Surrogate-model predictions

Hf1 O2 (space group Pca21), nearest-neighbor S_O–Sr_Hf pair by ML-estimated HSE06 (remark: shallow levels aren't counted) → (4+/2+) charge transition level above the VBM 1.58 eV
α-Al2O3 (space group R-3c), nearest-neighbor Ti_Al–K_i pair by ML-estimated HSE06 → Eb for Fermi energy at the conduction band edge (positive if bound) 0.63 eV